ML-r2SCAN+rVV10 predicts that BaO–TiO2–TeO2–Nb2O5 glass (53.3 mol% BaO, 34.9 mol% TiO2, 9.2 mol% TeO2, 2.6 mol% Nb2O5) (remark: a learned potential made the glass) has an elastic modulus (E) of 50.0 GPa.